{"compound": "P212121 BaSiO3(001) on P63/mmc MoTe2(0001)", "method": "ML-r2SCAN+rVV10 with HSE06 band edges", "valence band offset ΔEv (positive if lower in MoTe2) [eV]": -1.6}
{"compound": "Fm-3m ZrO2(110) on a R-3m YOF(0001) substrate", "method": "ML-r2SCAN+rVV10 with HSE06 band edges", "valence band offset ΔEv (positive if lower in YOF) [eV]": 0.9}
{"compound": "P42/nmc Zn3P2(101) on a F-43m BN(100) substrate", "method": "ML-r2SCAN+rVV10 with HSE06 band edges", "valence band offset ΔEv (positive if lower in BN) [eV]": 1.9}
{"compound": "Fm-3m Li2Se(110) on an I-42d CuAlS2(110) substrate", "method": "ML-r2SCAN+rVV10 with HSE06 band edges", "valence band offset ΔEv (positive if lower in CuAlS2) [eV]": -0.6}
{"compound": "Fd-3m C(111) on a R-3c GaF3(10-11) substrate", "method": "ML-r2SCAN+rVV10 with HSE06 band edges", "valence band offset ΔEv (positive if lower in GaF3) [eV]": 3.7}
{"compound": "R-3m Sb2Te3(0001) on P3m1 CuScS2(11-20)", "method": "ML-r2SCAN+rVV10 with HSE06 band edges", "valence band offset ΔEv (positive if lower in CuScS2) [eV]": 0.2}
{"compound": "Fm-3m KF(100) on a Cm B4C(010) substrate", "method": "ML-r2SCAN+rVV10 with HSE06 band edges", "valence band offset ΔEv (positive if lower in B4C) [eV]": -4.6}
{"compound": "Pm-3m Ca3BiN(110) on a Pm-3m TlBr(110) substrate", "method": "ML-r2SCAN+rVV10 with HSE06 band edges", "valence band offset ΔEv (positive if lower in TlBr) [eV]": 2.5}
{"compound": "Fm-3m Na2S(110) on a C2/m Nd2Si2O7(010) substrate", "method": "ML-r2SCAN+rVV10 with HSE06 band edges", "remark": "4f levels left out", "valence band offset ΔEv (positive if lower in Nd2Si2O7) [eV]": 1.4}
{"compound": "P-3m1 Ag2BaS2(10-11) on a R3m GeTe(11-20) substrate", "method": "ML-r2SCAN+rVV10 with HSE06 band edges", "valence band offset ΔEv (positive if lower in GeTe) [eV]": -0.8}
{"compound": "I4/mmm Ca4P2O(101) on a P-4m2 Si3Ge(112) [diamond structure (110)] substrate", "method": "ML-r2SCAN+rVV10 with HSE06 band edges", "valence band offset ΔEv (positive if lower in Si3Ge) [eV]": -0.8}
{"compound": "P31c Si3N4(10-10) on a R-3m TlBiS2(0001) substrate", "method": "ML-r2SCAN+rVV10 with HSE06 band edges", "valence band offset ΔEv (positive if lower in TlBiS2) [eV]": -1.4}
{"compound": "P42/mnm CoF2(100) on Pm-3m SrTiO3(110), fit 2", "method": "ML-r2SCAN+rVV10 with HSE06 band edges", "valence band offset ΔEv (positive if lower in SrTiO3) [eV]": 0.0}
{"compound": "I-42d MgGeP2(100) on Fm-3m Rb2PtCl6(100)", "method": "ML-r2SCAN+rVV10 with HSE06 band edges", "valence band offset ΔEv (positive if lower in Rb2PtCl6) [eV]": 1.8}
{"compound": "Fm-3m KF(100) on a Pmn21 Ag3PS4(100) substrate", "method": "ML-r2SCAN+rVV10 with HSE06 band edges", "valence band offset ΔEv (positive if lower in Ag3PS4) [eV]": -2.9}
{"compound": "Fm-3m MnS(100) on an I-42d CuAlSe2(101) substrate", "method": "ML-r2SCAN+rVV10 with HSE06 band edges", "valence band offset ΔEv (positive if lower in CuAlSe2) [eV]": -0.3}
{"compound": "P-4m2 InGaP2(100) [zincblende (110)] on a F-43m GaP(110) substrate", "method": "ML-r2SCAN+rVV10 with HSE06 band edges", "valence band offset ΔEv (positive if lower in GaP) [eV]": 0.1}
{"compound": "P4/nmm NaMgAs(101) on a R-3m YOF(0001) substrate", "method": "ML-r2SCAN+rVV10 with HSE06 band edges", "valence band offset ΔEv (positive if lower in YOF) [eV]": 4.4}
{"compound": "Pnma CaTiO3(100) on a Pn-3m Ag2O(110) substrate", "method": "ML-r2SCAN+rVV10 with HSE06 band edges", "valence band offset ΔEv (positive if lower in Ag2O) [eV]": -1.6}
{"compound": "P-4m2 AlInAs2(112) [zincblende (110)] on a P43212 ZnP2(001) substrate", "method": "ML-r2SCAN+rVV10 with HSE06 band edges", "valence band offset ΔEv (positive if lower in ZnP2) [eV]": 0.4}
{"compound": "Fm-3m KCl(110) on a P42/mmc PtS(101) substrate", "method": "ML-r2SCAN+rVV10 with HSE06 band edges", "valence band offset ΔEv (positive if lower in PtS) [eV]": -3.1}
{"compound": "Fm-3m NaI(100) on Fd-3m Si(111), fit 2", "method": "ML-r2SCAN+rVV10 with HSE06 band edges", "valence band offset ΔEv (positive if lower in Si) [eV]": -2.5}
{"compound": "Fm-3m Ar(111) on a R-3m YOF(0001) substrate", "method": "ML-r2SCAN+rVV10 with HSE06 band edges", "valence band offset ΔEv (positive if lower in YOF) [eV]": -3.7}
{"compound": "Pn-3m SiC2N4(100) on a P42/nmc ZrO2(001) substrate", "method": "ML-r2SCAN+rVV10 with HSE06 band edges", "valence band offset ΔEv (positive if lower in ZrO2) [eV]": 1.2}
{"compound": "I4/mmm Bi2O2Te(101) on P4/nmm LaOF(101)", "method": "ML-r2SCAN+rVV10 with HSE06 band edges", "valence band offset ΔEv (positive if lower in LaOF) [eV]": 2.8}
{"compound": "Fm-3m SrO(100) on a P212121 Ag2GeO3(001) substrate", "method": "ML-r2SCAN+rVV10 with HSE06 band edges", "valence band offset ΔEv (positive if lower in Ag2GeO3) [eV]": -0.3}
{"compound": "Cmcm InBr(010) on a F-43m TiNiSn(110) substrate", "method": "ML-r2SCAN+rVV10 with HSE06 band edges", "valence band offset ΔEv (positive if lower in TiNiSn) [eV]": -0.4}
{"compound": "P-3m1 MgBr2(0001) on Fm-3m MgSe(100)", "method": "ML-r2SCAN+rVV10 with HSE06 band edges", "valence band offset ΔEv (positive if lower in MgSe) [eV]": -2.6}
{"compound": "P63/mmc CuScO2(11-22) on a P63/mmc LaSeF(10-12) substrate", "method": "ML-r2SCAN+rVV10 with HSE06 band edges", "valence band offset ΔEv (positive if lower in LaSeF) [eV]": 0.0}
{"compound": "P42/nmc HfO2(001) on a Pm-3m Sr3BiN(110) substrate", "method": "ML-r2SCAN+rVV10 with HSE06 band edges", "valence band offset ΔEv (positive if lower in Sr3BiN) [eV]": -5.6}
{"compound": "R-3 CaSnF6(01-12) on an Ia-3 Tm2O3(110) substrate", "method": "ML-r2SCAN+rVV10 with HSE06 band edges", "remark": "4f levels left out", "valence band offset ΔEv (positive if lower in Tm2O3) [eV]": -3.8}
{"compound": "Pnma Sb2Se3(100) on a Pa-3 MgTe2(100) substrate", "method": "ML-r2SCAN+rVV10 with HSE06 band edges", "valence band offset ΔEv (positive if lower in MgTe2) [eV]": -0.3}